ZrTa2P4 (Cmcm), (023) surface by an ML model of the study of adsorption in HSE06+D4 (starting from r2SCAN's structures) -> adsorption energy E_ads of CO calculated using HSE06 with the D4 dispersion correction -1.52 eV
Sr7Nb4MoO20 (P3m1, #156), (10-10)-oriented surface by ML-RPBE -> adsorption energy of atomic hydrogen at the GGA-RPBE level -0.33 eV
Y4Se3S (Cmmm), (201) surface by ML-RPBE -> adsorption energy of atomic nitrogen at the GGA-RPBE level 0.32 eV
Y8RhPd8Bi7 (F-43m, #216), (210)-oriented surface by ML-RPBE -> adsorption energy of atomic sulfur at the GGA-RPBE level -1.99 eV
CeRhSn (P-62m, #189), (11-21)-oriented surface by ML-RPBE -> adsorption energy of atomic sulfur at the GGA-RPBE level -2.12 eV
UPtSn (P-62m, #189), (0001)-oriented surface by ML-RPBE -> adsorption energy of atomic hydrogen at the GGA-RPBE level -0.33 eV
CrNi5P (P4/mmm, #123), (112)-oriented surface by ML-RPBE -> adsorption energy of atomic sulfur at the GGA-RPBE level -1.97 eV
TiSi2 (I4/mmm), (110) surface by ML-RPBE -> adsorption energy of atomic nitrogen at the GGA-RPBE level -0.93 eV
Sm2GeO5 (P21/c, #14), (100)-oriented surface by ML-DFT-r2SCAN -> DFT-r2SCAN CH3 adsorption energy 1.73 eV
Ca4NbSr3 (I4/mcm, #140), (411)-oriented surface by ML-DFT-r2SCAN -> DFT-r2SCAN adsorption energy of atomic fluorine -3.34 eV
C16H14N4O2 (P-1, #2), (1-10)-oriented surface by ML-RPBE -> adsorption energy of atomic hydrogen at the GGA-RPBE level 0.41 eV
ThPdIr (P-62m), (11-21) surface by an ML model of the study of adsorption in HSE06+D4 (starting from r2SCAN's structures) -> ΔE_ads of H (HSE06-D4) -0.87 eV
nickel monoaluminide (NiAl) (P4/mmm, #123), (101)-oriented surface by ML-DFT-r2SCAN -> DFT-r2SCAN OH adsorption energy -0.85 eV
SnPd6Al4 (P-6m2, #187), (20-21)-oriented surface by ML-RPBE -> N2 adsorption energy (RPBE) 0.46 eV
Sr2CaAg2 (P4/mbm, #127), (210)-oriented surface by ML-RPBE -> OH adsorption energy (RPBE) -2.09 eV
RaAg2GeTe4 (I222, #23), (010)-oriented surface by an ML model of the study of adsorption in HSE06 (starting from r2SCAN's structures) -> energy of adsorption of CO from the Heyd–Scuseria–Ernzerhof (HSE06) functional -0.23 eV
Mg18Tl5In12Ag5 (I-4m2, #119), (001)-oriented surface by ML-RPBE -> adsorption energy of atomic hydrogen at the GGA-RPBE level 0.31 eV
Hf3CS2 (P63/mmc), (21-30) surface by ML-DFT-r2SCAN -> DFT-r2SCAN adsorption energy of atomic oxygen -2.97 eV
W7Mo (Im-3m, #229), (110)-oriented surface by ML-RPBE -> adsorption energy of atomic hydrogen at the GGA-RPBE level -0.64 eV
ZrAuIn (Pnma, #62), (001)-oriented surface by ML-DFT-r2SCAN -> DFT-r2SCAN CH3 adsorption energy 0.47 eV
BaNi9As5 (P63/mmc, #194), (10-10)-oriented surface by ML-RPBE -> OH adsorption energy (RPBE) -0.46 eV
KLiO (Cmce, #64), (010)-oriented surface by ML-RPBE -> adsorption energy of atomic hydrogen at the GGA-RPBE level 0.39 eV
SrSnN2 (Cmce), (010) surface by ML-RPBE -> adsorption energy of atomic nitrogen at the GGA-RPBE level 1.60 eV
Zn6GeO8 (Fm-3m), (100) surface by an ML model of the study of adsorption in HSE06+D4 (starting from r2SCAN's structures) -> adsorption energy E_ads of NH3 calculated using HSE06 with the D4 dispersion correction -1.05 eV